Estimated by a model fitted to DFT

zincite (ZnO), nearest-neighbour configuration of an interstitial Zn atom and the Li interstitial / ML-predicted HSE06 (remark: shallow levels aren't counted) / transition level above valence band (+3/+1): 2.28 eV
monoclinic ZrO2 (P21/c), P_O-Y_Zr pair / ML-HSE06 (remark: shallow levels aren't counted) / E(+4/+2) − E_VBM: 2.4 eV
polar orthorhombic HfO2 (Pca21), Sr_Hf-Li_i pair / ML-predicted HSE06 (remark: shallow levels aren't counted) / transition level for -1/-3 relative to the VBM: 5.7 eV
monoclinic Ga2O3, one H atom in an interstitial position next to the Te-on-O substitution / ML-HSE06 (remark: shallow levels aren't counted) / position of the +3/+1 level above the VBM: 1.31 eV
wurtzite AlN (P63mc), Ti at a site normally held by Al with a single H interstitial as its nearest neighbour / surrogate HSE06 (remark: shallow levels aren't counted) / thermodynamic +2/0 level above the valence band: 2.3 eV
4H-SiC, nearest-neighbor pair of a Bi_Si substitution and Au replacing a C atom / ML-estimated HSE06 (remark: shallow levels aren't counted) / transition level above valence band (+1/0): 0.96 eV
C-type Y2O3, first-neighbour pair formed by a single Zr atom replacing Y and Mg substituting for Y / surrogate HSE06 (remark: shallow levels aren't counted) / 0/-1 charge-state transition energy above the VBM: 5.36 eV
bulk hexagonal BN, nearest-neighbour pair of the B-on-N substitution and Sb on the B sublattice / estimated HSE06 (remark: shallow levels aren't counted) / (+1/0) level measured from the valence band maximum: 2.38 eV
InGaZnO4 (P2/m), nearest-neighbour pair of the Mg-on-Zn substitution and P substituting for Zn, an ordered alloy / surrogate HSE06 (remark: shallow levels aren't counted) / E(+3/+1) − E_VBM: 2.3 eV
diamond cubic Si, interstitial Cr with a single Cr interstitial as its nearest neighbour / estimated HSE06 (remark: shallow levels aren't counted) / transition level above valence band (+2/+1): 0.51 eV
diamond, single F interstitial with Mn at a site normally held by C as its nearest neighbour / estimated HSE06 (remark: shallow levels aren't counted) / E(+1/0) − E_VBM: 1.52 eV
zinc-blende ZnS, As substituting for Zn in the first coordination shell of Cr at an interstitial site / ML-estimated HSE06 (remark: shallow levels aren't counted) / E(+1/0) − E_VBM: 1.79 eV
cubic In2O3, Nb_In-Te_O pair / ML-estimated HSE06 (remark: shallow levels aren't counted) / E(+6/+4) − E_VBM: 0.34 eV
SiGe, ordered as zinc blende (the real alloy is random), In_Ge-Si_i pair / ML-estimated HSE06 (remark: shallow levels aren't counted) / ε(+1/-1) referenced to the valence band edge: 0.92 eV
rutile SnO2, N on O's site next to interstitial Fe / ML-HSE06 (remark: shallow levels aren't counted) / thermodynamic +5/+3 level above the valence band: 0.02 eV
beta-Si3N4 (P63/m), interstitial Na beside Ti replacing a Si atom / surrogate HSE06 (remark: shallow levels aren't counted) / 0/-1 level, VBM-referenced: 4.58 eV